Estimates, from a fitted model

For each compound: ML-estimated index of refraction; ML-estimated volume per atom [Å³]; ML-estimated bulk modulus [gigapascals]; ML-estimated Young modulus [gigapascals]
LaGeO3F | 1.80 13.85 119 125
Sr1.89Eu0.11Si5N8 | 2.06 12.21 157 237
Rb2Ca2Se3O12 | 1.58 16.56 32.9 47.1
Sc2Pb3O6 | 2.46 15.47 75 91
BP0.4As0.6 | 3.04 12.81 159 323
P2H8SnCl6 (No. 225) | 1.75 17.42 9.9 12.3
NaBCl4 | 1.56 24.5 11.1 12.9
SeSiTe | 2.57 30.7 15.6 21.0
N2H8PtCl4 | 1.77 12.80 17.3 21.6
Mn2Li2H8S3O12 | 1.58 9.97 36.5 45.9
VScLa2O7 (No. 227) | 2.18 13.40 128 165
Ca2O6Sc2Sr | 1.93 13.63 122 173
InKSr2B4O10 | 1.67 12.64 65 86
N2Cl8ZrF6 | 1.67 21.6 8.7 12.6
Na8Al2O7 | 1.57 13.40 61 76
KAl0.75Ga0.25S2O8 (P321) | 1.55 12.94 34.0 63
CaBr2H4O2 | 1.68 15.29 22.7 28.8
HfCl2.07Br0.8 | 1.34 27.5 18.9 30.7
Mo3Tm2K3Na3O15 | 1.76 15.53 51 68
chlorine monofluoride (ClF) | 1.66 20.0 7.7 12.8
LaLiO2 | 2.00 13.39 101 132
BaTb2Fe2O7 (P42/mnm) | 2.25 13.05 150 180
Li2Ni2S3O12 | 1.64 10.80 64 101
Na2Cr4O13 | 2.02 14.42 24.5 33.7